{"compound": "4H-SiC–Ta0.9Ge0.1O2.45 interface", "method": "ML-r2SCAN with hybrid band edges", "remark": "a learned potential made the glass; this method failed a lab check", "electron injection barrier [eV]": 0.42}
{"compound": "junction between NaSb0.25Ta0.75O3 and Pb0.5Ba0.5TiO3 on K0.5Ag0.5NbO3(001)", "method": "an ML model of a dielectric-dependent hybrid + SOC", "remark": "this method failed a lab check", "VBM of NaTa0.75Sb0.25O3 relative to Ba0.5Pb0.5TiO3 [eV]": -1.27}
{"compound": "amorphous Sb0.45Se0.3Si0.25", "method": "ML-r2SCAN+D3", "remark": "a learned potential made the glass", "estimated band gap (tail states excluded) [eV]": 1.23}
{"compound": "francium niobium oxide (FrNbO3)", "space_group": "P21/c, monoclinic", "method": "ML-r2SCAN meta-GGA", "high-frequency dielectric constant ε∞ (r2SCAN)": 3.61}
{"compound": "cubic barium magnesium tungstate (110)/rhombohedral RbYS2 (10-14)", "method": "ML-r2SCAN+rVV10 with HSE06 band edges", "VBM of Ba2MgWO6 relative to RbYS2 [eV]": -1.93}
{"compound": "Ta-Ru-Al compound Ta2RuAl3", "space_group": "P63/mmc, hexagonal", "system": "(11-20) facet", "method": "ML-DFT (PBEsol)", "electron work function [eV]": 4.20}
{"compound": "mercury tungsten telluride (HgW2Te4)", "space_group": "R-3m, rhombohedral", "method": "ML-r2SCAN meta-GGA", "static εr": 17.9}
{"compound": "Ba-Sr-Ag compound Ba5SrAg2", "space_group": "Immm, orthorhombic", "system": "(103) facet", "method": "ML-DFT (PBEsol)", "surface energy per unit area [J/m²]": 0.35}
{"compound": "Ba7Rh(BO3)6", "space_group": "Pmmn", "method": "ML-r2SCAN meta-GGA", "heat of formation [eV atom⁻¹]": -2.83}
{"compound": "titanium bismuth antimonide (Ti2BiSb)", "space_group": "Pbcm, orthorhombic", "system": "(001) facet", "method": "ML-DFT (PBEsol)", "electron work function [eV]": 4.39}
{"compound": "yttrium copper germanide (Y3CuGe3)", "space_group": "Imm2, orthorhombic", "method": "ML-r2SCAN meta-GGA", "K0 [GPa]": 87}
{"compound": "Nb-Zn compound Nb3Zn", "space_group": "Cmcm, orthorhombic", "system": "(010) facet", "method": "ML-r2SCAN meta-GGA", "surface energy per unit area [J/m²]": 2.07}